Values estimated by a neural network for known or invented materials (not first-principles results)

single-layer PdSe2 on a CuZn (110) electrode | ML-r2SCAN+rVV10 with HSE06 band edges (remark: this method failed a lab check) | electron barrier: 0.94 eV
TaPt2 on GaAs(001) | ML-r2SCAN with HSE06 band edges (remark: this method failed a lab check) | electron barrier: 0.64 eV
CdPdGa(201) slab [Pnma] | ML-DFT (r2SCAN) | work function: 4.23 eV
Cs3Te22 [I4/m] | ML-hybrid DFT (HSE06) | predicted band gap: 0.00 eV
LaNi5 on an O-terminated diamond (111) substrate | ML-DFT (r2SCAN) | interface energy: -3.91 J/m²
Zr6NbRh2(201) slab [Pmma] | ML-DFT (r2SCAN) | surface energy: 1.87 J/m²
In–Se glass (43 at.% In and 57 at.% Se) | ML-DFT (r2SCAN) (remark: a learned potential made the glass) | static dielectric constant: 18.1
Pb2Sr5In4S13 [I4/mmm] | ML-DFT (r2SCAN) | mean electron effective mass: 0.31 electron masses
rhombohedral Ge4As2Te7 (0001)/cubic SnTe (110) heterostructure | ML-r2SCAN+rVV10 with HSE06 band edges | valence offset (film less substrate): -0.19 eV
AsPtS [P-6] | ML-r2SCAN+rVV10 | plasma frequency: 3.39 eV
Li6CaI8 [Fm-3m] | ML-r2SCAN+rVV10 | mean electron effective mass: 0.64 electron masses
BaCd13 [Pmmm] | ML-DFT (r2SCAN) | formation energy: -0.15 eV per atom
amorphous Hf54Pb40Ti6 oxide | ML-r2SCAN+rVV10 (remark: a learned potential made the glass) | formation energy: -2.91 eV/atom
Gd on a F-terminated diamond (110) substrate | ML-r2SCAN with HSE06 band edges (remark: this method failed a lab check; 4f levels left out) | electron barrier: 0.98 eV
Ac3SbO7 [C2221] | ML-r2SCAN0 (remark: without LO-TO splitting) | highest zone-center phonon frequency: 750 cm⁻¹
amorphous Na33B27Si26Ge14 oxide | ML-r2SCAN with HSE06's shift (remark: a learned potential made the glass; this method failed a lab check) | predicted Tauc gap: 5.48 eV